Estimates for ideal, clean interfaces

## Pd3Sn (110) on KZnF3 (100)
surrogate r²SCAN+rVV10 results
remark: this method failed a lab check: work of separation
ideal work of separation: 1.01 J m⁻²

## Pa-3 PdSb2(111) on P-6m2 LiPd(0001)
surrogate r²SCAN+rVV10 results
ideal work of separation: 2.05 J m⁻²

## ScSi (111) on Ta (110)
surrogate r²SCAN+rVV10 results
ideal work of separation: 3.73 J m⁻²

## Cr3C2 (100) on ScRh3 (110)
surrogate r²SCAN+rVV10 results
ideal work of separation: 4.95 J m⁻²

## hexagonal Co (0001) on RuAl (110)
surrogate r²SCAN+rVV10 results
ideal work of separation: 4.12 J m⁻²

## Nb2Se (001) on Rh (111)
surrogate r²SCAN+rVV10 results
ideal work of separation: 2.6 J m⁻²

## NdNbO4 (22-1) on Th3N4 (0001)
surrogate r²SCAN+rVV10 results
ideal work of separation: 1.86 J m⁻²

## WSe2 (0001) on IrF3 (0001)
surrogate r²SCAN+rVV10 results
ideal work of separation: 0.4 J m⁻²

## Ca4Al6O13 (100) on HgF2 (100)
surrogate r²SCAN+rVV10 results
ideal work of separation: 1.34 J m⁻²

## ZrGe2 (010) on PtSn (10-10)
surrogate r²SCAN+rVV10 results
ideal work of separation: 1.83 J m⁻²

## IrSi (101) on YMg (110)
surrogate r²SCAN+rVV10 results
ideal work of separation: 3.23 J m⁻²

## Nb2C (100) on MgAu (110)
surrogate r²SCAN+rVV10 results
ideal work of separation: 2.45 J m⁻²